# Estimates from a network trained on simulations for possibly hypothetical materials

## tetragonal lithium lanthanum aluminum selenide Li2LaAlSe4 (space group I-42m)
ML-r²SCANh results
formation energy per atom: -1.66 eV per atom

## NiZn(CN2)2 (space group I41/acd)
ML-r²SCANh results
formation energy per atom: -0.02 eV per atom